These calculated values have been blurred a little, so none is exact

## corundum (Al2O3), C_Al-C_Al pair
approximate HSE06 results
thermodynamic charge transition level (+4/+3) from the valence band: 0.13 eV

## 4H-SiC, C_Si substitutional defect as a nearest neighbour of substitutional Si on the C site
approximate HSE06 results
+1/0 level, VBM-referenced: 0.75 eV

## wurtzite GaN in P63mc, nearest-neighbor pair of Fe on the Ga site and substitutional As on the N sublattice
approximate HSE06 results
ε(+1/0) referenced to the valence band edge: 1.26 eV